These calculated values have been blurred a little, so none is exact.

The predicted upper limit of the migration energy for three-dimensional diffusion for Mo(i) migration in rutile germanium dioxide (+5 charge state, unpaired electrons: 1) (remark: r2SCAN's barrier changed by +0.49 eV from the smaller supercell to the larger, so it may not be converged in the cell's size), using approximate r²SCAN, is 3.20 eV.
What does approximate r²SCAN give for the dopant segregation energy (interface minus Si bulk) of Be substituting for Ge or Si at the Si/Si0.75Ge0.25(001) interface (1.66×10¹⁴ per cm²) (remark: the alloy is an ordered stand-in)? about -0.30 eV.
The short answer is that the approximate r²SCAN barrier to long-range migration in three dimensions for Cu(i) migration in zinc blende boron nitride (+1 charge state) is about 0.69 eV.
For reference, the approximate HSE06 + SOC band offset CBM(second layer) − CBM(first layer) for the Zn0.4375Hg0.5625Se/Mg0.8125Hg0.1875Se interface grown on Hg0.1875Mg0.8125Se(110) is about 1.00 eV.
[approximate r²SCAN] The free energy change per solute atom on segregation from the bulk to grain boundaries for Ti in Ag at 450 K is about -0.34 eV.
System: the 2D heterostructure PtSSe/WSe2 (remark: this method failed a lab check: barrier for holes); functional: approximate r2SCAN+rVV10 with HSE06 band edges; band offset VBM(bottom layer) − VBM(top layer): about 0.95 eV.
Turning to P6/mmm TaB2(10-11) on Pm-3m TmAu(110), the approximate r2SCAN+rVV10 W_sep amounts to 2.20 J m⁻².
In approximate r²SCAN, the ΔE relative to the closest pair (lowest found, q = 0, d = 4.7 Å) associated with the Ga(As)–As(Ga) complex in zinc blende gallium arsenide (F-43m, cubic) is about 1.49 eV.
Turning to Ga migration by the interstitial mechanism in AlN (P63mc, wurtzite, charge +1), the approximate r²SCAN 2D migration barrier in the (0 0 1) plane amounts to about 0.47 eV.
